| crystal | method | remark | effective metal work function [eV] |
|---|---|---|---|
| ZrO2/largely disordered CuV interface, with 2 O/nm² at the interface | ML-DFT (r2SCAN) | a learned potential made the glass; this method failed a lab check | 3.91 |
| HfO2/crystalline NbTiC2 interface | ML-DFT (r2SCAN) | a learned potential made the glass; this method failed a lab check | 4.17 |
| ZrO2/crystalline LaMoN2 interface, with 4.5 O/nm² at the interface | ML-DFT (r2SCAN) | a learned potential made the glass; this method failed a lab check | 4.11 |
| ZrO2/crystalline AlYC2 interface | ML-DFT (r2SCAN) | a learned potential made the glass; this method failed a lab check | 3.57 |
| HfSiO4/CrTi interface | ML-DFT (r2SCAN) | a learned potential made the glass; this method failed a lab check | 3.94 |
| Al2O3/Cu3Ga interface | ML-DFT (r2SCAN) | a learned potential made the glass; this method failed a lab check | 4.10 |
| Ru3Ag on amorphous SiO2 | ML-DFT (r2SCAN) | a learned potential made the glass; this method failed a lab check | 4.00 |
| HfO2/CdRu interface | ML-DFT (r2SCAN) | a learned potential made the glass; this method failed a lab check | 3.80 |
| HfO2/crystalline HfWN2 interface, with 2 O/nm² at the interface | ML-DFT (r2SCAN) | a learned potential made the glass; this method failed a lab check | 4.05 |
| CrSi on amorphous Al2O3 | ML-DFT (r2SCAN) | a learned potential made the glass; this method failed a lab check | 4.25 |
| Al2O3/crystalline Nb3WC4 interface | ML-DFT (r2SCAN) | a learned potential made the glass; this method failed a lab check | 4.04 |
| ZrO2/TlLa interface | ML-DFT (r2SCAN) | a learned potential made the glass; this method failed a lab check | 3.57 |
| HfO2/crystalline Nb3TiC4 interface | ML-DFT (r2SCAN) | a learned potential made the glass; this method failed a lab check | 4.23 |
| HfSiO4/CoPb interface | ML-DFT (r2SCAN) | a learned potential made the glass; this method failed a lab check | 4.30 |
| Al2O3/SbTa interface, with 2 O/nm² at the interface | ML-DFT (r2SCAN) | a learned potential made the glass; this method failed a lab check | 4.79 |
| HfO2/Be3Hf interface, with 7 O/nm² at the interface | ML-DFT (r2SCAN) | a learned potential made the glass; this method failed a lab check | 3.59 |
| ZrO2/crystalline Sc3Zr interface, with 4.5 O/nm² at the interface | ML-DFT (r2SCAN) | a learned potential made the glass; this method failed a lab check | 3.43 |
| HfO2/TaAg interface | ML-DFT (r2SCAN) | a learned potential made the glass; this method failed a lab check | 3.82 |
| Al2O3/Tc3Ni interface | ML-DFT (r2SCAN) | a learned potential made the glass; this method failed a lab check | 4.31 |
| Ga3Y on amorphous SiO2 | ML-DFT (r2SCAN) | a learned potential made the glass; this method failed a lab check | 3.74 |
| Ru3Mo on amorphous Al2O3 with 4.5 O/nm² between them | ML-DFT (r2SCAN) | a learned potential made the glass; this method failed a lab check | 5.04 |
| HfO2/NbPt interface | ML-DFT (r2SCAN) | a learned potential made the glass; this method failed a lab check | 4.04 |
| HfSiO4/largely disordered Hf3Ir interface, with 2 O/nm² at the interface | ML-DFT (r2SCAN) | a learned potential made the glass; this method failed a lab check | 3.90 |
| HfO2/crystalline W3V interface | ML-DFT (r2SCAN) | a learned potential made the glass; this method failed a lab check | 3.93 |
| Al2O3/Ca3Y interface | ML-DFT (r2SCAN) | a learned potential made the glass; this method failed a lab check | 3.28 |
| SiO2/crystalline Re3Ti interface | ML-DFT (r2SCAN) | a learned potential made the glass; this method failed a lab check | 4.34 |
| ZrO2/Sr3V interface | ML-DFT (r2SCAN) | a learned potential made the glass; this method failed a lab check | 3.55 |
| Al2O3/Tl3Hf interface | ML-DFT (r2SCAN) | a learned potential made the glass; this method failed a lab check | 3.78 |
| W3In on amorphous ZrO2 | ML-DFT (r2SCAN) | a learned potential made the glass; this method failed a lab check | 4.10 |
| ZrO2/crystalline Ru3Pt interface | ML-DFT (r2SCAN) | a learned potential made the glass; this method failed a lab check | 4.75 |
| ZrO2/crystalline WMoC2 interface | ML-DFT (r2SCAN) | a learned potential made the glass; this method failed a lab check | 4.20 |
| ZrO2/crystalline W3Ir interface, with 4.5 O/nm² at the interface | ML-DFT (r2SCAN) | a learned potential made the glass; this method failed a lab check | 4.46 |